Estimates, from a fitted model

# ML-estimated volume modulus [gigapascals]; ML-estimated Young's modulus [GPa]; ML-estimated average volume per atom [Å³ per atom]; ML-estimated total thermal conductivity [W/mK]; ML-estimated Debye temperature θ_D [K]
HoHg₃: 71 55 22.5 24 144
Ce₃AlC₀.₉₅Te₀.₀₅: 56 81 25.7 1.7 228
MnPdCu2: 125 125 13.40 65 298
NaBBr₄: 10.2 11.6 29.7 0.77 128
SnVO(AsO₄): 80 111 13.18 3.1 383
Sc₂SeO: 121 155 15.54 10 425
ZnAg2C4N4: 20.1 19.8 18.64 1.1 172
Ba₁.₉₄Ca₀.₀₆CoO₂Cu₁.₉₅S₂: 73 98 17.29 1.6 263
Be(GaH₄)₂: 9.9 17.5 12.53 4.3 274
NNi₂W₃: 372 396 12.09 12 415
ZnPbO₃: 155 118 12.30 4.0 313
MoF₄: 29.3 57 12.94 4.1 315
Rb₄CdPdSe₄: 23.4 28.7 32.2 0.70 160
AlAgTe₄Se₄: 27.5 34.6 27.9 0.64 167
Cd₂AsW₃: 158 167 17.58 8 248
GeW2O6: 210 246 10.75 7.4 483
O₇W₂Yb₂: 190 205 11.94 4.2 394
SnTeO₄: 47.1 70 14.06 2.7 281
RbCl₀.₉₂Br₀.₀₈: 16.5 19.2 36.2 2.0 165
B0.7C0.3N0.67: 320 741 6.60 230 1612
SnC₂Br₄N₄: 10.2 15.4 24.6 1.7 149
CuBPt₂ (space group P4/mmm): 230 191 12.10 38 287
Ta₀.₀₄Ti₀.₉₆Si₂: 152 278 14.09 47 685
ZrLa₂O₅: 129 163 15.59 3.2 416